Estimates from a network trained on simulations for materials that may not exist (not first-principles results)

crystal; symmetry; functional; spin-splitting coefficient α_VB [eV Å]
orthorhombic BaCdSnTe₄; Ama2; ML-r2SCAN with spin–orbit coupling; 0.1153
monoclinic Na₃YCl₂F₈; C2/c; ML-r2SCAN with spin–orbit coupling; 0.0000
In2OF6; Fmmm; ML-r2SCAN with spin–orbit coupling; 0.0000
triclinic PtTeBr₂; P1̄; ML-r2SCAN with spin–orbit coupling; 0.0000